Estimated by a model fitted to DFT

[surrogate r2SCAN+rVV10] rhombohedral Bi(01-12) with a cubic HfW2(111) overlayer: work of separation W_sep = 3.15 J/m²